README: all listed values are machine-learned estimates of what the stated method would give and should not be cited as calculations or measurements. Some random noise has been added.

The estimated r2SCAN value of the relaxed work of separation for a film of Ca (111) on Ti-terminated Ti<sub>2</sub>AlC (0001) (211 MAX type) with B at 0.57 monolayer coverage at the interface (remark: not checked against measurements) is 2.42 J/m^2.
The estimated r2SCAN+rVV10 relaxed separation energy per unit area for OsB<sub>2</sub> (210) (ruthenium diboride type) covered first with 12.6 atoms of B per square nanometre and then with Ir (111) (remark: this method has passed no lab check, and failed one on pairs that react) is about 3.61 J/m^2.
This section concerns NaCl (001) (rock salt type) covered first with 7.7 atoms/nm² of P and then with Au (001) (remark: this method failed a lab check: a work of adhesion's change between two substrates), whose work of separation in estimated r2SCAN+rVV10 is 0.29 J/m^2.
The work of separation (relaxed, with the impurity staying on whichever surface gives the lower energy) that estimated r2SCAN+rVV10 assigns to Li (110) on TaN-terminated Ta<sub>2</sub>N (-12-11) (ε-Fe2N type) with an amount of H equivalent to 1 ML trapped beneath the film (remark: this method has passed no lab check, and failed one on pairs that react) is 2.1 J/m^2.
Estimated r2SCAN puts the relaxed separation work for the Sb (0001)-on-B-terminated ScB<sub>2</sub> (11-21) (aluminium diboride type) interface carrying Mn at a dose of 1.1e15 cm^-2 (remark: not checked against measurements) at about 2.38 J/m^2.
Modelling a layer of Ni (111) on a substrate of ZrO<sub>2</sub> (101) (tetragonal zirconia structure) with Zr at a coverage of 1/4 ML sandwiched between them (remark: not checked against measurements) with estimated r2SCAN, one finds that the work of separation is 1.3 J/m^2.
Estimated r2SCAN+rVV10 interfacial work of separation (both surfaces relaxed, impurity retained by the one that binds it more strongly) for Pb (001) deposited over an amount of S equivalent to 1/3 ML on WO<sub>2</sub> (111) (tugarinovite type) (remark: this method has passed no lab check, and failed one on pairs that react): about 0.8 J/m^2.
Result for Ir (001) bonded to RuO<sub>2</sub> (110) (rutile type) with Zr at a dose of 7.7e14 cm^-2 in between (remark: not checked against measurements), estimated r2SCAN level, relaxed work of separation (cost per unit area of detaching the film, with the impurity on the more favourable face): 3.45 J/m^2.
Estimated r2SCAN+rVV10 predicts the work of separation (relaxed separated slabs minus the joined interface, per unit area, with the impurity on its preferred side) for Zn (0001) on TiO<sub>2</sub> (110) (rutile structure) with 3.9 atoms of Si per square nanometre trapped beneath the film (remark: this method failed a lab check: a work of adhesion's change between two substrates) to be about 1.2 J/m^2.
Q: What is the estimated r2SCAN+rVV10 work of adhesion (energy per area to part the interface into relaxed surfaces, leaving the impurity where the energy is lower) for CuPd (110) in contact with IrO<sub>2</sub> (100) (rutile type) across an interface containing 1/2 ML of S (remark: this method has passed no lab check, and failed one on pairs that react)? A: about 1.3 J/m^2.
Method: estimated r2SCAN+rVV10; property: relaxed work of adhesion; structure: the Ag (001)/Ta-terminated TaN (0001) (ε-TaN structure) interface after the addition of an amount of F equivalent to 0.80 ML (remark: this method has passed no lab check, and failed one on pairs that react); value: 0.6 J/m^2.
At the estimated r2SCAN+rVV10 level, the work of separation (relaxed separated slabs minus the joined interface, per unit area, with the impurity on its preferred side) for HfN (001) (rock salt type) coated with Sn (100), with B at 0.92 monolayer coverage at the boundary (remark: this method has passed no lab check, and failed one on pairs that react) is 1.85 J/m^2.
Evaluating the work of adhesion (energy per area to part the interface into relaxed surfaces, leaving the impurity where the energy is lower) for Ca (111)/C-terminated WC (0001) (tungsten carbide type) with 9.5e14 atoms/cm² of B between film and substrate (remark: this method has passed no lab check, and failed one on pairs that react) with estimated r2SCAN+rVV10 gives 2.54 J/m^2.
When the W (110)/IrO<sub>2</sub> (100) (rutile type) interface with an amount of S equivalent to 1.00 ML (remark: not checked against measurements) is treated with estimated r2SCAN, the relaxed interfacial work of separation is 0.53 J/m^2.
For a system consisting of Sr (111) bonded to N-terminated Ta<sub>2</sub>N (-12-11) (ε-Fe2N type) with 10.8 atoms/nm² of F in between (remark: not checked against measurements), the estimated r2SCAN relaxed work of separation (impurity left on the energetically preferred surface) is 1.0 J/m^2.
Within estimated r2SCAN+rVV10, the relaxed work of separation (impurity left on the energetically preferred surface) for Ce (111) in contact with Sr-terminated SrHfO<sub>3</sub> (101) (orthorhombic perovskite type) across an interface containing 8.3 atoms/nm² of C (remark: this method failed a lab check: a work of adhesion's change between two substrates) comes to 1.3 J/m^2.
